ML-r2SCAN with HSE06 band edges gives Zr_Y in S4 Y2 Zn1 (Pnma) (optimal growth conditions for forming the defect) (remark: further charges may be stable) a formation energy (charge -1, Fermi level at VBM) of 3.90 eV.